Estimated by a model fitted to DFT

Fm-3m NiSi2(111) on Cmcm InBr(110); estimated r2SCAN+rVV10 (remark: this method failed a lab check: work of separation); separation work: 0.6 J m⁻²